Estimates, from a fitted model

Each compound, then its ML-estimated lattice constant a [Å]
I4/mmm La2Li0.48Cu0.52O4 | 4.17
Fd-3m Al4O12Ta3 | 7.6
SmPt₂Sn₂ (P4/nmm, #129) | 4.54
TaFeO (P-62m, #189) | 5.39
CaCoNi (Fd-3m, #227) | 6.4
R32 GdFe3(BS3)4 | 11.2
YAgZnP₂ (P-3m1, #164) | 4.05
IF (Fm-3m, #225) | 6.4